A fitted model's guesses for real and hypothetical materials (not simulated directly).

Within ML-r2SCAN+U, the LiLa4VO8(021) surface (Cmmm, no. 65) (from the bulk band edges) is found to have an ionization potential of 2.99 eV.
amorphous SiO2/HfO2 with an oxide layer of 75% La and 25% Cs was studied in ML-r2SCAN (remark: a learned potential made the glass; this method failed a lab check; the HfO2 is largely crystalline), where its ΔV_T equals -0.960 V.
the InGaP (In content 62.5%)–AlAsP (P content 62.5%) heterointerface (substrate: Ge(110)) was studied in ML-HSE06 + spin-orbit coupling (remark: this method failed a lab check), where its VBO (In0.625Ga0.375P relative to AlAs0.375P0.625) equals 0.37 eV.
Within ML-r2SCAN, BiAsO3 (I4_1md, no. 109) is found to have a κ_L (avg., isotopically pure, 300 K, r2SCAN-BTE) of 2.22 W/m·K.
Within ML-r2SCAN, W3La/a-Al2O3, with 4.5 interfacial O atoms per nm² (remark: a learned potential made the glass) is found to have a work of adhesion W_ad for rigid separation of 2.36 J m⁻².
a monoclinic HfSe3(001)/cubic AlP(110) stack was studied in ML-r2SCAN+rVV10 with HSE06 band edges, where its VBO (HfSe3 relative to AlP) equals 0.20 eV.
MgFeBi3Rh2 (C2/m) was studied in ML-r2SCAN, where its formation enthalpy equals -0.14 eV/atom.
the ordered In0.5Ga0.5Sn0.5Ge0.5Pd(100) surface (Cmce, no. 64) was studied in ML-r2SCAN, where its work function Φ equals 4.44 eV.
amorphous Ni-Nb-B (40 at.% Nb and 19 at.% B, balance Ni) was studied in ML-r2SCAN (remark: a learned potential made the glass; the modulus is about 15% above a fully relaxed glass's), where its Young modulus equals 163 GPa.
Within ML-r2SCAN+U+rVV10, K3BiCl6 (P21/c) is found to have a hole effective mass m_h* of 7.3 m_e.
Within ML-r2SCAN, Sc4Sn2Pd (P4/nmm, no. 129) is found to have a bulk modulus B_0 of 80 GPa.
Within ML-r2SCAN, BaZnGa2Sn (Imm2, no. 44) is found to have a G-modulus of 30.4 GPa.
the 1L-BiOI/Y(0001) interface was studied in ML-r2SCAN+rVV10 with HSE06 band edges (remark: this method failed a lab check), where its Schottky barrier to the conduction band equals -0.76 eV.
Within ML-r2SCAN+rVV10, amorphous lanthanum gallium niobium oxide (La0.4Ga0.37Nb0.23O1.73) (remark: a learned potential made the glass) is found to have a Young modulus of 83 GPa.
Within ML-r2SCAN, Ag with Fe in solid solution (450 K) is found to have a ΔG_seg (bulk → GB) of -0.09 eV.
the BeSiSb2(110) surface (I-42d, no. 122) was studied in ML-r2SCAN, where its r2SCAN-calculated adsorption energy E_ads for CO equals -0.89 eV.